Neither calculated nor measured, every value below is a machine-learned model's estimate of what the named method would find. Some random noise has been added.

The ML-HSE06 number for the binding energy (drop in energy from two distant neutral defects to one neutral pair) of a complex of N at a site normally held by O and a single Zn atom replacing Sc at nearest-neighbour separation in bixbyite Sc2O3 is -0.1 eV.
The ML-HSE06 pair stabilization energy (energy saved by combining two neutral defects into a neutral complex) for the nearest-neighbour pair of the Cr adatom and La on the Mo sublattice in monolayer MoSe2 is 0.8 eV.
The ML-HSE06 binding energy (neutral pair relative to its separate neutral parts, positive if bound) for Sb on the O sublattice next to an interstitial Cr atom in rutile GeO2 is 0.87 eV.
Our ML-HSE06 estimate of the neutral complex binding energy for the nearest-neighbour configuration of one In atom in place of a host Zn atom and substitutional H on the Te site in zinc-blende ZnTe is 1.1 eV.
For the 1NN complex of one vanadium atom in an interstitial position with one Na atom in place of a host Ga atom in GaSb, the association energy (energy released on pairing, with all species neutral) expected from ML-HSE06 is about 2.0 eV.
The table lists the ML-HSE06 defect binding energy (pair and separate parts all uncharged, positive means bound) for the nearest-neighbour configuration of the Fe interstitial and substitutional Sc on the Ce site in fluorite CeO2 as 2.3 eV.
When the first-neighbour pair formed by an interstitial O atom and one Cl atom in an interstitial position in GeO2 (P3121) (remark: all defects neutral) is treated with ML-HSE06, the defect-defect binding energy is 0.4 eV.
Modelling interstitial Sc directly beside an extra Co atom between lattice sites in bixbyite Sc2O3 with ML-HSE06, one finds that the binding energy (drop in energy from two distant neutral defects to one neutral pair) is 0.6 eV.
What does ML-HSE06 give for the neutral-pair binding energy (positive when the pair is more stable than its separate neutral parts) of substitutional S on the O site next to F at an interstitial site in Ga2O3 (C2/m)? about 0.33 eV.
In the case of an adsorbed Fe atom next to one Si atom in place of a host Se atom in monolayer WSe2, the pair binding strength (energy by which the neutral pair lies below its separate neutral constituents) from ML-HSE06 is 2.2 eV.
Density functional theory with ML-HSE06 puts the complex binding energy (sum of the two neutral formation energies minus that of the neutral pair) for the nearest-neighbour configuration of substitutional Se on the N site and Y on the Si sublattice in Si3N4 at 5.6 eV.
In this work, the pairing energy (isolated neutral defects minus neutral pair, positive if bound) for substitutional In on the Ce site as a nearest neighbour of the Mo interstitial in CeO2 at the ML-HSE06 level is 1.4 eV.
The ML-HSE06 value of the binding energy for the 1NN complex of an interstitial Cu atom with substitutional Si on the O site in Ga2O3 (remark: all defects neutral) is about 1.1 eV.
ML-HSE06 puts the binding energy for Au substituting for Al and substitutional Cl on the O site side by side in α-Al2O3 (remark: all defects neutral) at 6.3 eV.
The ML-HSE06 result for the pair binding energy (neutral charge states, negative if unbound) of substitutional Se on the S site with the Fe-on-Mo substitution as its nearest neighbour in MoS2 (P63/mmc) is 0.3 eV.
Result for the 1NN complex of a single Y atom replacing Si with F on the O sublattice in SiO2 (P3221), ML-HSE06 level, binding energy (neutral pair relative to its separate neutral parts, positive if bound): 7.0 eV.
